Estimates, from a fitted model

# ML-estimated band gap [electron-volts]; ML-estimated shear modulus [GPa]; ML-estimated coefficient of thermal conductivity [W/(m K)]; ML-estimated volume per atom [Å³]
AgGa0.28In0.72Te2: 1.06 15.3 1.07 31.8
SrLa6Mg3Ti4O21: 3.78 86 2.59 12.34
Sn0.53Ca0.47Se: 1.14 25.6 1.22 26.9
GdO3: 3.94 48.8 2.70 12.38
Na0.6K0.4Mg4B3O9: 5.69 55 3.47 10.29
MnVRu0.25Sb0.75O6: 1.53 51 3.20 11.48
Dy3Al0.46Ga0.04SiS7: 2.59 34.6 1.09 20.8
Ce0.85Sm0.15KSe4: 1.47 16.1 0.95 28.8
K2Ho2Sb2Se9: 1.40 14.0 0.81 28.4
Li0.6CoPH0.4O4 (space group Pnma, orthorhombic): 4.38 45.2 2.75 10.33
CsSb0.75Ga0.25Se2: 1.58 8.7 0.466 34.9
Br2Fe4O9Rb4Zn2: 2.52 17.6 2.33 18.78
Dy2Tl2HgS5: 2.04 21.8 0.77 25.3
Cs4PdSb2O8: 2.21 15.9 1.19 21.1
Mn2O12P3Sb: 3.55 40.4 3.06 12.36
La3YbSi2Bi2P15: 0.74 34.9 1.82 21.6
Tl0.78Cs0.22ScS2O8: 5.34 23.3 1.93 15.07
LiZrAg3Se4: 1.91 12.1 0.58 24.5
Na2Tb2GeS6: 2.97 19.8 1.10 23.3
Ag2MgSePtS7: 1.43 20.9 1.21 20.6
Rb2TaNaSe4: 2.56 6.4 0.65 33.4
Ge2Te3: 1.02 10.9 3.29 30.8
CsHf0.11W1.89O6: 3.16 43.8 1.94 15.65
Sb0.06N0.94: 4.88 3.68 1.63 17.38